Estimated by a model fitted to DFT

Calculations on Ta migration by the interstitial mechanism in CdTe (F-43m) (zinc-blende, charge +2) with ML-estimated r2SCAN yield a migration barrier of 0.98 eV.
Calculations on N migration by the interstitial mechanism in Si (Fd-3m) (diamond-cubic, charge 0) with surrogate HSE06 yield a migration barrier of 1.09 eV.
Calculations on diffusion of the Si_Ga-V_Ga complex in zinc-blende GaP (charge state -2) with estimated r2SCAN yield a migration barrier of 2.53 eV.
Calculations on diffusion of the Hf_Zn-V_Zn complex in zinc-blende ZnSe (charge state -2) with ML-predicted r2SCAN yield a migration barrier of 1.62 eV.
With ML-HSE06, we obtain for migration of the vanadium interstitial in β-Ga2O3 (charge state +4) a migration barrier of 0.99 eV.
Calculations on diffusion of the Hf_Y-V_Y complex in bixbyite Y2O3 (charge state -2) with ML-predicted r2SCAN yield a migration barrier of 3.17 eV.
Calculations on migration of the lithium interstitial in ordered zinc-blende InGaAs2 (charge state +1) with estimated r2SCAN yield a migration barrier of 0.48 eV.
With ML-estimated HSE06, we obtain for migration of the titanium interstitial in 3C-SiC (charge state +1) a migration barrier of 2.18 eV.
Calculations on migration of the beryllium interstitial in diamond-cubic C (charge state 0) with ML-r2SCAN yield a migration barrier of 1.92 eV.
Calculations on migration of the iron interstitial in rutile SnO2 (charge state +3) with ML-estimated HSE06 yield a migration barrier of 0.5 eV.
With ML-r2SCAN, we obtain for Ta migration by the vacancy mechanism in TiC (Fm-3m) (rock-salt, on C's site, paired with a vacancy of C) a migration barrier of 5.4 eV.
Calculations on migration of the gold interstitial in fluorite-type CaF2 (charge state +2) with surrogate HSE06 yield a migration barrier of 1.89 eV.